crystal & space group & case & functional & remark & valence band maximum below the vacuum level [eV] \\
\hline
(010)-oriented Ba2YInSe5 surface & #36 & from the bulk band edges & ML-HSE06 & - & 6.37 \\
SrSO4 & Pnma & (100) surface, from the bulk band edges & ML-HSE06 & - & 6.83 \\
(100)-oriented Ag3PS4 surface & #31 & from the bulk band edges & ML-r²SCAN & - & 5.72 \\
(101)-oriented CaMgSi surface & #62 & from the bulk band edges & ML-r²SCAN & - & 2.85 \\
(021)-oriented YOBr surface & #12 & from the bulk band edges & ML-HSE06 & - & 7.83 \\
MnSc2Se4 & C2/m & (40-1) surface, from the bulk band edges & ML-HSE06 & - & 5.73 \\
(100)-oriented C12H14O16Sn3 surface & #2 & from the bulk band edges & ML-r²SCAN+rVV10 & - & 6.42 \\
ZnSnTeO6 & P-31c & (0001) surface, from the bulk band edges & ML-HSE06 & - & 8.98 \\
(11-20)-oriented Ba3CaGe3O10 surface & #186 & from the bulk band edges & ML-HSE06 & - & 6.49 \\
(10-10)-oriented Mg3ZrS4 surface & #194 & from the bulk band edges & ML-HSE06 & - & 3.90 \\
CuNiO2 & R-3m & (0001) surface, from the bulk band edges & ML-r²SCAN+U & - & 4.30 \\
K4Bi3SbO12 & R-3 & (10-11) surface, from the bulk band edges & ML-r²SCAN & - & 5.85 \\
ZnAl2S4 & I-4 & (001) surface, from the bulk band edges & ML-HSE06 & - & 7.61 \\
(11-1)-oriented MnGaTeO6 surface & #15 & from the bulk band edges & ML-r²SCAN+U & - & 7.03 \\
(001)-oriented SrNiO2 surface & #14 & from the bulk band edges & ML-HSE06 & - & 4.47 \\
Cu2MgGeSe2S2 & C2 & (001) surface, from the bulk band edges & ML-r²SCAN & - & 5.06 \\
(111)-oriented Cu2FeSbS4 surface & #31 & from the bulk band edges & ML-r²SCAN & - & 5.22 \\
(10-1)-oriented C16H13NO4S surface & #2 & from the bulk band edges & ML-HSE06 & - & 5.97 \\
MgGa2O4 & Cm & (010) surface, from the bulk band edges & ML-r²SCAN+rVV10 & - & 6.91 \\
(100)-oriented Y10Si15Sn3N2O48 surface & #71 & from the bulk band edges & ML-r²SCAN & - & 6.32 \\
Na4BeP2 & R-3m & (01-18) surface, from the bulk band edges & ML-r²SCAN+rVV10 & - & 3.34 \\
Ti9SnGe2O24 & P4/n & (112) surface, from the bulk band edges & ML-r²SCAN & - & 7.69 \\
BaCaSi2O6 & I4/mmm & (001) surface, from the bulk band edges & ML-r²SCAN & - & 3.96 \\
(0001)-oriented GeAsP3 surface & #148 & from the bulk band edges & ML-r²SCAN+rVV10 & - & 5.14 \\
(01-14)-oriented Cs3IBr2 surface & #164 & from the bulk band edges & ML-r²SCAN+rVV10 & - & 5.49 \\
(201)-oriented La2Si3O9 surface & #12 & from the bulk band edges & ML-r²SCAN & - & 7.13 \\
(101)-oriented SrLa2Nb2N6 surface & #139 & from the bulk band edges & ML-r²SCAN & - & 3.41 \\
(0001)-oriented B2ZnSnO6 surface & #148 & from the bulk band edges & ML-HSE06 & - & 7.52 \\
(10-14)-oriented NiTiO3 surface & #148 & from the bulk band edges & ML-HSE06 & - & 7.88 \\
(0001)-oriented CaNd4Si2Se11 surface & #148 & from the bulk band edges & ML-HSE06 & 4f levels left out & 6.03 \\
(100)-oriented Na2MnO3 surface & #12 & from the bulk band edges & ML-r²SCAN+U & - & 3.72 \\
(010)-oriented BaP2O6 surface & #20 & from the bulk band edges & ML-r²SCAN & - & 9.03 \\